According to an ML model of a dielectric-dependent hybrid+SOC, the interface of BiGaO3 with AgNb0.75Ta0.25O3, strained to LaAl0.25In0.75O3 (001) (remark: this method failed a lab check) has a conduction band lineup (AgTa0.25Nb0.75O3 measured from BiGaO3) of -0.56 eV. According to an ML model of a dielectric-dependent hybrid+SOC, the interface of β-Ga1.5In0.5O3 with β-Al0.5In0.25Ga1.25O3, strained to β-Ga2O3 (010) (remark: this method failed a lab check) has a conduction band lineup (β-Al0.5In0.25Ga1.25O3 measured from β-In0.5Ga1.5O3) of 0.73 eV. According to an ML model of a dielectric-dependent hybrid+SOC, the interface of NaSbO3 with KNb0.25Ta0.75O3, strained to Sr0.5Pb0.5HfO3 (001) (remark: this method failed a lab check) has a conduction band lineup (KTa0.75Nb0.25O3 measured from NaSbO3) of 1.17 eV. At the ML model of a dielectric-dependent hybrid+SOC level, AgTa0.25Sb0.75O3/LaGaO3 on SrTiO3(001) (remark: this method failed a lab check) shows a conduction band lineup (LaGaO3 measured from AgTa0.25Sb0.75O3) of 2.99 eV. At the ML model of a dielectric-dependent hybrid+SOC level, the interface of Pb0.5Ca0.5SnO3 with PbTi0.75Sn0.25O3, strained to NaTa0.75Nb0.25O3 (001) (remark: this method failed a lab check) shows a conduction band lineup (PbSn0.25Ti0.75O3 measured from Ca0.5Pb0.5SnO3) of -0.87 eV. At the ML model of a dielectric-dependent hybrid+SOC level, the interface of Ca0.5Sr0.5TiO3 with PbTiO3, strained to AgNbO3 (001) (remark: this method failed a lab check) shows a conduction band lineup (PbTiO3 measured from Sr0.5Ca0.5TiO3) of -0.17 eV. At the ML model of a dielectric-dependent hybrid+SOC level, the interface of LaGaO3 with Pb0.5Ca0.5SnO3, strained to SrTiO3 (001) (remark: this method failed a lab check) shows a conduction band lineup (Ca0.5Pb0.5SnO3 measured from LaGaO3) of -1.40 eV. According to an ML model of a dielectric-dependent hybrid+SOC, β-Al1.25In0.25Ga0.5O3/β-AlIn0.25Ga0.75O3 on β-AlIn0.25Ga0.75O3(010) (remark: this method failed a lab check) has a conduction band lineup (β-AlIn0.25Ga0.75O3 measured from β-Al1.25In0.25Ga0.5O3) of -0.13 eV. According to an ML model of a dielectric-dependent hybrid+SOC, the interface of Na0.5K0.5TaO3 with SrGeO3, strained to NaTa0.25Nb0.75O3 (001) (remark: this method failed a lab check) has a conduction band lineup (SrGeO3 measured from K0.5Na0.5TaO3) of -1.45 eV. According to an ML model of a dielectric-dependent hybrid+SOC, K0.5Ag0.5NbO3/SrSn0.25Ti0.75O3 on SrTiO3(001) (remark: this method failed a lab check) has a conduction band lineup (SrSn0.25Ti0.75O3 measured from K0.5Ag0.5NbO3) of 0.66 eV. According to an ML model of a dielectric-dependent hybrid+SOC, the interface of β-Ga0.75Al1.25O3 with β-YGaO3, strained to β-Al0.25Ga1.75O3 (010) (remark: this method failed a lab check) has a conduction band lineup (β-YGaO3 measured from β-Al1.25Ga0.75O3) of -0.17 eV. According to an ML model of a dielectric-dependent hybrid+SOC, NaSbO3/Sr0.5Pb0.5HfO3 on BiAlO3(001) (remark: this method failed a lab check) has a conduction band lineup (Sr0.5Pb0.5HfO3 measured from NaSbO3) of 1.93 eV. At the ML model of a dielectric-dependent hybrid+SOC level, the interface of CaZrO3 with LaAlO3, strained to SrTiO3 (001) (remark: this method failed a lab check) shows a conduction band lineup (LaAlO3 measured from CaZrO3) of -0.40 eV. According to an ML model of a dielectric-dependent hybrid+SOC, the interface of SrSn0.5Zr0.5O3 with NaNbO3, strained to Ba0.5Ca0.5HfO3 (001) (remark: this method failed a lab check) has a conduction band lineup (NaNbO3 measured from SrZr0.5Sn0.5O3) of -2.88 eV. At the ML model of a dielectric-dependent hybrid+SOC level, the interface of β-AlGa0.75In0.25O3 with β-AlGa0.5In0.5O3, strained to β-Al0.5In0.5GaO3 (010) (remark: this method failed a lab check) shows a conduction band lineup (β-AlIn0.5Ga0.5O3 measured from β-AlIn0.25Ga0.75O3) of -0.48 eV. At the ML model of a dielectric-dependent hybrid+SOC level, NaNbO3/Ba0.5Sr0.5TiO3 on GdScO3(001) (remark: this method failed a lab check) shows a conduction band lineup (Ba0.5Sr0.5TiO3 measured from NaNbO3) of 0.27 eV. According to an ML model of a dielectric-dependent hybrid+SOC, β-AlGaO3/β-Al1.5In0.25Ga0.25O3 on β-Al1.25Ga0.75O3(010) (remark: this method failed a lab check) has a conduction band lineup (β-Al1.5In0.25Ga0.25O3 measured from β-AlGaO3) of -0.21 eV. According to an ML model of a dielectric-dependent hybrid+SOC, the interface of β-In0.5Al1.5O3 with β-Ga1.5Al0.5O3, strained to β-Al1.5In0.25Ga0.25O3 (010) (remark: this method failed a lab check) has a conduction band lineup (β-Al0.5Ga1.5O3 measured from β-Al1.5In0.5O3) of -0.26 eV. According to an ML model of a dielectric-dependent hybrid+SOC, the interface of PbTi0.75Zr0.25O3 with LaIn0.75Al0.25O3, strained to PrScO3 (001) (remark: this method failed a lab check) has a conduction band lineup (LaAl0.25In0.75O3 measured from PbZr0.25Ti0.75O3) of 2.06 eV. At the ML model of a dielectric-dependent hybrid+SOC level, the interface of β-Ga2O3 with β-Ga0.75Al1.25O3, strained to β-Ga2O3 (−201) (remark: this method failed a lab check) shows a conduction band lineup (β-Al1.25Ga0.75O3 measured from β-Ga2O3) of 1.03 eV. According to an ML model of a dielectric-dependent hybrid+SOC, the interface of β-AlGaO3 with β-Al0.25In0.5Ga1.25O3, strained to β-Al0.75Ga1.25O3 (001) (remark: this method failed a lab check) has a conduction band lineup (β-Al0.25In0.5Ga1.25O3 measured from β-AlGaO3) of -1.23 eV. At the ML model of a dielectric-dependent hybrid+SOC level, the interface of Bi0.5Y0.5InO3 with LaIn0.5Al0.5O3, strained to LaGaO3 (001) (remark: this method failed a lab check) shows a conduction band lineup (LaAl0.5In0.5O3 measured from Y0.5Bi0.5InO3) of 1.21 eV. At the ML model of a dielectric-dependent hybrid+SOC level, the interface of PbSn0.25Hf0.75O3 with LaIn0.5Sc0.5O3, strained to LaLu0.75Y0.25O3 (001) (remark: this method failed a lab check) shows a conduction band lineup (LaSc0.5In0.5O3 measured from PbHf0.75Sn0.25O3) of 2.25 eV. At the ML model of a dielectric-dependent hybrid+SOC level, the interface of β-Ga1.75In0.25O3 with β-Ga0.75Al1.25O3, strained to β-Al0.75Ga1.25O3 (−201) (remark: this method failed a lab check) shows a conduction band lineup (β-Al1.25Ga0.75O3 measured from β-In0.25Ga1.75O3) of 1.17 eV.